## (110) BaLaAgTeSe$_{2}$ surface (space group Cmcm)
an ML model of the study of adsorption in HSE06 (starting from r2SCAN+rVV10's structures) results
adsorption energy of S by HSE06: -0.13 eV

## (10$\bar{1}$2) SmIrTeO$_{6}$ surface (space group P$\bar{3}$1c)
ML-RPBE results
adsorption energy of NH2 by RPBE: -0.61 eV

## (100) MnRu$_{3}$Al$_{2}$ surface (space group Cmmm)
an ML model of the study of adsorption in HSE06 (starting from r2SCAN's structures) results
adsorption energy of Cl by HSE06: -1.58 eV

## (011) BaLaGaS$_{4}$ surface (space group P2$_{1}$2$_{1}$2$_{1}$)
an ML model of the study of adsorption in HSE06+D4 (starting from r2SCAN's structures) results
adsorption energy of H by HSE06+D4: 0.79 eV

## AgRhTe4 (space group Cmcm), (100) surface
ML-RPBE results
adsorption energy of H by RPBE: 0.21 eV

## MgAg3Ba2 (space group R32), (0001) surface
an ML model of the study of adsorption in HSE06 (starting from r2SCAN's structures) results
adsorption energy of S by HSE06: -2.57 eV

## (132) Sc$_{3}$Ag$_{2}$Al surface (space group Cmmm)
ML-RPBE results
adsorption energy of Cl by RPBE: -2.52 eV

## (112) Rh$_{2}$PtSn surface (space group I4/mmm)
ML-RPBE results
adsorption energy of CO by RPBE: -1.79 eV

## (111) L21 Pd$_{2}$TiIn surface
ML-DFT (r2SCAN) results
adsorption energy of H2O by r2SCAN: -0.75 eV

## (102) Ba$_{2}$VS$_{4}$ surface (space group I4/mmm)
ML-RPBE results
adsorption energy of H by RPBE: 0.15 eV

## (015) Na$_{2}$HfC$_{3}$ surface (space group Immm)
an ML model of the study of adsorption in HSE06 (starting from r2SCAN's structures) results
adsorption energy of O by HSE06: -0.88 eV

## (01$\bar{1}$2) ScBe$_{14}$Zn$_{2}$N$_{7}$ surface (space group P$\bar{3}$m1)
ML-RPBE results
adsorption energy of H by RPBE: -0.44 eV

## (11$\bar{2}$1) SmAuCd surface (space group P$\bar{6}$2m)
ML-DFT (r2SCAN) results
adsorption energy of H by r2SCAN: -0.57 eV

## ScMnAl (space group P4/nmm), (103) surface
ML-RPBE results
adsorption energy of H2O by RPBE: -0.68 eV

## Am4Hf3Zr3O24 (space group Pbcn), (111) surface
an ML model of the study of adsorption in HSE06 (starting from r2SCAN's structures) results
adsorption energy of N by HSE06: 1.72 eV

## HfTi5N5 (space group C2/m), (010) surface
an ML model of the study of adsorption in HSE06+D4 (starting from r2SCAN's structures) results
adsorption energy of H by HSE06+D4: -0.77 eV

## (0001) MnMo$_{9}$PO$_{20}$ surface (space group R3)
ML-RPBE results
adsorption energy of Cl by RPBE: -0.79 eV

## LaCd6Fe3Cu3C4O21 (space group P-1), (10-1) surface
ML-DFT (r2SCAN) results
adsorption energy of H by r2SCAN: -0.21 eV

## (10$\bar{1}$1) SrBe$_{3}$O$_{4}$ surface (space group P$\bar{6}$2c)
an ML model of the study of adsorption in HSE06+D4 (starting from r2SCAN's structures) results
adsorption energy of F by HSE06+D4: -0.32 eV

## (110) Sc$_{4}$Ni$_{2}$In$_{5}$ surface (space group F$\bar{4}$3m)
ML-RPBE results
adsorption energy of H by RPBE: -0.76 eV

## (311) Mg$_{4}$In$_{5}$Ga$_{3}$ surface (space group P$\bar{4}$3m)
ML-RPBE results
adsorption energy of H by RPBE: 0.16 eV

## (112) ZrTiZn$_{2}$ surface (space group P4/mmm)
ML-RPBE results
adsorption energy of OH by RPBE: -1.95 eV

## (11$\bar{2}$2) Ti$_{5}$Ga$_{3}$O surface (space group P6$_{3}$/mcm)
ML-DFT (r2SCAN) results
adsorption energy of O by r2SCAN: -3.27 eV

## (001) RbSnF$_{3}$ surface (space group P2$_{1}$/c)
an ML model of the study of adsorption in HSE06+D4 (starting from r2SCAN's structures) results
adsorption energy of CO by HSE06+D4: -0.13 eV

## (110) K$_{2}$CdP$_{2}$O$_{7}$ surface (space group C2/c)
an ML model of the study of adsorption in HSE06+D4 (starting from r2SCAN's structures) results
adsorption energy of CO by HSE06+D4: -0.36 eV

## (331) AlRh$_{5}$Sb$_{6}$ surface (space group F$\bar{4}$3m)
ML-RPBE results
adsorption energy of S by RPBE: -0.52 eV

## (10$\bar{1}$2) Ti$_{3}$Nb$_{2}$Al$_{2}$Ge$_{3}$N$_{8}$ surface (space group P$\bar{3}$1m)
ML-DFT (r2SCAN) results
adsorption energy of H by r2SCAN: -0.68 eV

## HoCo2Zn (space group Pmma), (001) face
ML-RPBE results
adsorption energy of H by RPBE: -0.36 eV

## (111) VMo surface (space group Cmmm)
an ML model of the study of adsorption in HSE06 (starting from r2SCAN's structures) results
adsorption energy of CO by HSE06: -2.41 eV

## (01$\bar{1}$2) Sc$_{5}$Hf$_{3}$Pb$_{8}$ surface (space group R$\bar{3}$m)
an ML model of the study of adsorption in HSE06 (starting from r2SCAN's structures) results
adsorption energy of O by HSE06: -2.37 eV

## (100) BiCuSe surface (space group P2$_{1}$3)
ML-DFT (r2SCAN) results
adsorption energy of C by r2SCAN: 4.40 eV

## YNi4Ag (space group F-43m), (100) surface
ML-DFT (r2SCAN) results
adsorption energy of C by r2SCAN: 1.86 eV